These calculated values have been blurred a little, so none is exact

- HfZrO₄ (space group Pc, monoclinic), titanium–yttrium defect pair (TiHf–YHf), ordered alloy phase: approximate DFT-HSE06 (2−/−) thermodynamic transition level above the valence band edge 4.21 eV
- low quartz (SiO₂), aluminum–arsenic defect pair (AlSi–AsSi): approximate DFT-HSE06 (2−/0) thermodynamic transition level above the valence band edge 5.87 eV
- diamond cubic Si (space group Fd3̄m, cubic), bismuth–chlorine defect pair (Bi_Si–Clᵢ): approximate DFT-HSE06 (remark: Bi_Si–Cl_i(+2) is lower with its parts further apart) (0/2+) thermodynamic transition level above the valence band edge 0.69 eV
- monoclinic HfO₂ (space group P2₁/c, monoclinic), carbon–tin defect pair (CO–SnHf): approximate DFT-HSE06 (2+/4+) thermodynamic transition level above the valence band edge 2.5 eV
- β-Ga2O3 (space group C2/m), Zr on Ga's site next to a vacancy of O: approximate DFT-HSE06 (remark: Zr_Ga–v_O(+3) has rearranged away from the named sites) (+/3+) thermodynamic transition level above the valence band edge 2.35 eV
- cubic Y2O3 (space group Ia-3), interstitial H next to interstitial O: approximate DFT-HSE06 (3−/−) thermodynamic transition level above the valence band edge 4.13 eV
- alpha-Al₂O₃ (space group R3̄c, rhombohedral), zirconium–hydrogen defect pair (Zr_Al–Hᵢ): approximate DFT-HSE06 (0/2+) thermodynamic transition level above the valence band edge 4.22 eV
- sphalerite-type CdTe, chlorine–vacancy defect pair (ClTe–VTe): approximate DFT-HSE06 (remark: the host may rearrange around Cl_Te–v_Te(+1)) (+/3+) thermodynamic transition level above the valence band edge 0.22 eV